Within ML-r2SCAN and r2SCAN+rVV10, potassium mercury selenide (K2Hg3Se4) (Ibam) is found to have a high-frequency dielectric constant of 6.07. Within ML-r2SCAN, LiSi2N3 (Cmc21) is found to have an electronic dielectric permittivity εel (r2SCAN meta-GGA) of 4.05. Within ML-HSE06, magnesium lanthanum titanium oxide (MgLa2Ti4O12) (I4/mmm) is found to have a high-frequency dielectric constant of 5.05. potassium sodium aluminum arsenide (KNa5AlAs3) (P21/c) was studied in ML-r2SCAN, where its high-frequency dielectric constant equals 6.37.